Estimates, from a fitted model

# ML-estimated bulk modulus K [GPa]; ML-estimated atomic volume [Å³]; ML-estimated temperature of fusion [kelvins]; ML-estimated hardness [GPa]
Al0.8Co6.32W0.528Te0.352: 180 12.08 1446 6.4
Pr5V5F1.705O15.345: 160 12.07 2116 10.8
P21/m SrSO3: 57 14.28 1242 2.86
cubic Cu12Ta (Fm-3m, cubic): 150 12.22 1280 4.54
OsKO3: 140 12.69 1596 6.9
Ba12AlH4C24O5: 41 18.55 1302 3.74
Ir0.9Ru0.1: 340 14.08 2528 2.48
Cr0.3Au0.7: 140 16.30 1367 2.02
SrBr2O6: 32 16.37 776 1.94
NiCr5Tb4C8: 170 12.31 1929 10.1
Pt0.45Ag0.55: 180 15.85 1442 2.34
Bi2TiO5: 58 14.52 1336 3.96
BaLi2O2: 71 13.86 1635 3.50
SiGeF8: 11 15.03 309 2.40
MgKO2: 70 14.16 1477 3.39
Sn3.51Ni4Sb8.49: 76 22.6 964 3.88
S0.8O0.2: 9 23.2 375 1.18
HfCo0.9Rh0.1Bi: 130 19.55 1645 6.1
DyH6Cl3B2: 18 14.93 605 1.26
Cr5Ge3: 120 13.34 1447 5.1
Sr2MgZn2Bi2O8: 80 14.70 1340 5.00
Cr2YRbO8: 48 15.69 1270 3.81
Cu3Mn: 110 12.66 1269 2.59
V4Sb8.6Sn3.4: 70 22.6 1053 2.71
PRe2SiC: 260 12.71 2005 14.2
Cs4GaNi3I9Cl4: 14 35.6 766 1.13
SnSc2Ge4Te8: 35 28.3 990 1.39
HgS0.61Se0.39: 56 26.0 1028 0.480
Fe2CdS4: 49 20.8 1192 2.11
SnNi2: 160 13.53 1326 3.99
GdK2Te3: 22 37.1 1284 0.86
Li3Mo3N: 130 12.92 1448 5.4